# Learned estimates of DFT results for possibly hypothetical materials

ML-r2SCAN run on LiNd₂RuO₆ [P2₁/c] finished: distance to the next conduction band of its spin = 0.02 eV